Calculated results with some random noise added

Formula & Space group & Case & Functional & Remark & Result \\
\hline
bixbyite In2O3 & - & one Al atom in place of a host In atom paired with Zn occupying one In site at nearest-neighbour distance & approximate HSE06 & the host may rearrange around Al_In–Zn_In(+1); the host may rearrange around Zn_In(+1) & binding energy for E_F pinned at the host's own trapped hole's level -0.09 eV \\
2H-MoS2 & P63/mmc & Nb on Mo's site next to a vacancy of S & approximate HSE06 & - & binding energy (positive if they attract) (Nb_Mo(-1) + v_S(0) → Nb_Mo–v_S(-1)) 0.21 eV \\
polar orthorhombic HfO2 & Pca21 & V_Hf vacancy next to an O vacancy & approximate HSE06 & the host may rearrange around v_Hf–v_O(+2); a lower state of v_Hf–v_O(+2) may be missing; v_Hf(0) can rearrange into a lower defect; the host may rearrange around v_Hf(0); v_Hf can rearrange into a lower defect & energy gain upon v_Hf(0) + v_O(+2) → v_Hf–v_O(+2) 1.32 eV \\
antiferrodistortive SrTiO3 & - & vacancy of O next to a vacancy of Sr & approximate HSE06 & sensitive to the host's soft mode; the perfect host can distort, which the reference lacks; the host may rearrange around v_O–v_Sr(+2) & +2/0 level below the conduction band minimum 2.59 eV \\
wurtzite GaN & - & fluorine atom occupying a nitrogen site paired with oxygen replacing a nitrogen atom & approximate HSE06 & - & charge-neutral pair binding energy 0.96 eV \\
alpha-SnO & P4/nmm & O monovacancy paired with the N-on-O substitution at nearest-neighbour distance & approximate HSE06 & - & energy released by the reaction N_O(-1) + v_O(0) → N_O–v_O(-1) 0.47 eV \\
β-Si3N4 & P63/m & hydrogen atom at an interstitial site paired with an O_i interstitial & approximate HSE06 & the host may rearrange around H_i–O_i(-1) & -1/-3 thermodynamic level (from VBM) 4.88 eV \\
hexagonal La2O3 & - & nitrogen substituting for oxygen paired with strontium on the lanthanum site & approximate HSE06 & - & binding energy associated with N_O(0) + Sr_La(-1) → N_O–Sr_La(-1) -0.15 eV \\
zinc-blende GaAs & - & Te on the As sublattice and the Ga-on-As substitution side by side & approximate HSE06 & - & reaction energy gain for Ga_As(-1) + Te_As(+1) → Ga_As–Te_As(0) 0.78 eV \\
BN & - & Zn_int with charge 0, hexagonal & approximate r2SCAN & - & activation energy for migration (within the (0 0 1) plane) 0 eV \\
cubic Sc2O3 & Ia-3 & N on O's site next to interstitial H & approximate HSE06 & - & energy released by the reaction N_O(+2) + H_i(+1) → N_O–H_i(+3) -0.43 eV \\
hafnon, HfSiO4 & - & substitutional P on the Si site and Al occupying one Si site side by side & approximate HSE06 & Al_Si–P_Si(-4) has rearranged away from the named sites; some electrons of Al_Si–P_Si(-4) may be the host's own; some electrons of P_Si(-5) may be the host's own; P_Si(-5) may not be converged & binding energy (positive if they attract) (Fermi level at the conduction band's bottom) -1.39 eV \\